Properties predicted by machine learning for possibly hypothetical materials (not simulated directly)

ML-r²SCAN+U gives AgNd3MnTi3O12 (P1) a formation energy from the elements of -3.2 eV/atom.
ML-r²SCAN+rVV10 with HSE06 band edges gives AgGaTe₂(101) [I-42d] on top of GaAs(100) [F-43m] a VBO (AgGaTe₂ relative to GaAs) of -0.1 eV.
ML-GGA-PBEsol gives Bi₂CrS₄ (Pm) a modulus of rigidity (G) of 18 GPa.
ML-r²SCAN+U predicts that AgVO(PO₄) (Pnma) (remark: without LO-TO splitting) has an ω_max(Γ) of 1153 cm⁻¹.
ML-r²SCAN gives La₃Co₂Zr₃(001) (C2/m) a surface formation energy of 0.8 J/m².
ML-r²SCAN gives Mg₂Ga₃Sn (Pmc2₁) a K_0 of 54 GPa.
ML-r²SCAN predicts that the (110) surface of V2Ir (I4/mcm) has a work function Φ of 4.1 eV.
ML-r²SCAN+rVV10 with HSE06 band edges predicts that Zn(0001) on YF3(111) (β-YF3 structure) has an n-type SBH of 4.0 eV.
ML-r²SCAN predicts that amorphous Zr59Ti41 oxide (remark: a learned potential made the glass) has a total dielectric constant (electronic + ionic) of 26.
ML-HSE predicts that Fr₃PrCu₃Bi₃O₁₀ (C2) (remark: 4f levels left out) has an estimated electronic band gap of 2.1 eV.
ML-r²SCAN with HSE06 band edges predicts that the P_{Si} defect in ZnGa₂SiAs₄ (I-42m) (in the growth that favours it most) (remark: further charges may be stable) has a defect formation energy E^f for a mid-gap Fermi level of 1.2 eV.
ML-r²SCAN with HSE06's shift predicts that amorphous Sb17Ge6Se77 (remark: a learned potential made the glass; this method failed a lab check) has an estimated optical band gap (Tauc) of 1.4 eV.